# Neural-network predictions (not first-principles results)

ML-r2SCAN+rVV10 gives HoAl3IrBr2Cl13 (P-1, No. 2) a hole effective mass mp* of 12.4 mₑ.
an ML model of the study of adsorption in HSE06+D4 (starting from r2SCAN's structures) predicts that a (001)-oriented PrIr2Ga2 surface (P4/nmm, No. 129) has an energy of adsorption of CH3 from the D4-corrected HSE06 hybrid functional of 0.24 eV.
ML-DFT (r2SCAN) gives Sc8Zn8SnGe3 (Fdd2, No. 43) a predicted band-gap energy of 0.00 eV.
ML-r2SCAN+rVV10 predicts that bilayer BiBr3 (remark: this method failed a lab check) has a W_sep of 0.179 J/m^2.
ML-r2SCAN+rVV10 predicts that an Ir(111) coating on LaOBr(001) (remark: this method failed a lab check) has an ideal work of separation of 0.44 J/m^2.
ML-DFT (r2SCAN) gives the (001) surface of YV3S9 (C2/c) (from the bulk band edges) a VBM depth below vacuum of 6.47 eV.
ML-DFT (r2SCAN) gives the (0001) surface of NbV5Ga8Ag2Pd2 (P312) a ΔE_F* (r2SCAN) of -0.25 eV.
ML-DFT (r2SCAN) predicts that Dy3Ta3InFe6C4 (R3m) has an electrical resistivity at 300 K of 98 uOhm cm.
ML-DFT (r2SCAN) predicts that melt-quenched amorphous Si0.72Ta0.2Al0.08O1.52N0.36 (remark: a learned potential made the glass) has a formation energy of -2.49 eV/atom.
ML-DFT (r2SCAN) gives a (0001)-oriented TiRe4C3 surface (P-6m2, No. 187) a work function of 3.95 eV.
ML-r2SCAN with hybrid band edges predicts that CaO deposited on 4H-SiC (remark: a learned potential made the glass; this method failed a lab check) has a conduction-band offset ΔEc (insulator relative to the semiconductor) of -0.60 eV.
ML-DFT (r2SCAN) predicts that a (100)-oriented Sr2Ca14SiGe7 surface (P2_1, No. 4) (from the bulk band edges) has a VBM depth below vacuum of 2.60 eV.
ML-r2SCAN+rVV10 gives melt-quenched amorphous Ga23Ge30Si13Se34 (at.%) (remark: a learned potential made the glass) a formation energy of -0.19 eV/atom.
ML-r2SCAN with HSE06 band edges predicts that As vacancy in Cd2GeSiAs4 (I-4) (in the growth that favours it most) (remark: further charges may be stable) has an E_form (EF at midgap) of 1.90 eV.
ML-r2SCAN with HSE06's shift predicts that melt-quenched amorphous (SiO2)0.621(B2O3)0.297(P2O5)0.083 (remark: a learned potential made the glass; this method failed a lab check) has a predicted Tauc band gap of 7.99 eV.
ML-DFT (r2SCAN) gives a (010)-oriented Ca2ScPtPd surface (Imm2, No. 44) a work function of 2.54 eV.